Machine-learning estimates, not calculations

Formula & Method & Remark & Result \\
\hline
TaS$_3$(10$\bar{1}$) deposited on BAs(110) & ML-r2SCAN+rVV10 & this method failed a lab check: work of separation & work of interfacial separation 0.38 J m⁻² \\
NbB$_2$(10$\bar{1}$1) deposited on cubic ZnS(110) & ML-r2SCAN+rVV10 & this method failed a lab check: work of separation & work of interfacial separation 0.93 J m⁻² \\
TbZn(100) deposited on NbP(103) & ML-r2SCAN+rVV10 & - & work of interfacial separation 3.12 J m⁻² \\
Pd(001)/Ti-ended Mn5Si3-type Ti$_5$Si$_3$(0001) interface & ML-r2SCAN+rVV10 & this method has passed no lab check, and failed one on pairs that react & work of separation (WoS) 4.89 J m⁻² \\
Au(110) deposited on Gd$_2$Sn$_2$O$_7$(110) & ML-r2SCAN+rVV10 & this method failed a lab check: work of separation & work of interfacial separation 0.84 J m⁻² \\
Fm-3m Ir(111) on Ibam SiS2(110) & ML-r2SCAN+rVV10 & this method failed a lab check: work of separation & work of interfacial separation 0.82 J m⁻² \\
Mo$_3$Ga(100) deposited on TaO$_2$(110) & ML-r2SCAN+rVV10 & - & work of interfacial separation 2.46 J m⁻² \\
Cmcm HfSi2(021) on Pnma SrNbO3(100) & ML-r2SCAN+rVV10 & - & work of interfacial separation 2.13 J m⁻² \\
I-4 Zr3Te(110) on Pnnm FeAs2(010) & ML-r2SCAN+rVV10 & this method failed a lab check: work of separation & work of interfacial separation 3.23 J m⁻² \\
LuMg(110) deposited on Ni$_3$Se$_2$(01$\bar{1}$2) & ML-r2SCAN+rVV10 & - & work of interfacial separation 2.75 J m⁻² \\
SnS$_2$(0001) deposited on cubic GaN(111)B & ML-r2SCAN+rVV10 & - & work of interfacial separation 0.55 J m⁻² \\
CuInO$_2$(01$\bar{1}$2) deposited on Pb$_3$O$_4$(110) & ML-r2SCAN+rVV10 & - & work of interfacial separation 1.2 J m⁻² \\
TaC(100) deposited on NdMg$_2$(100) & ML-r2SCAN+rVV10 & - & work of interfacial separation 2.08 J m⁻² \\
Pm-3m PrCd(110) on Amm2 BaTiO3(100) & ML-r2SCAN+rVV10 & this method failed a lab check: work of separation & work of interfacial separation 2 J m⁻² \\
VRh$_3$(100) deposited on TaIr$_3$(100) & ML-r2SCAN+rVV10 & - & work of interfacial separation 7.12 J m⁻² \\
bcc W(110) deposited on BaTe$_3$(001) & ML-r2SCAN+rVV10 & this method failed a lab check: work of separation & work of interfacial separation 2.28 J m⁻² \\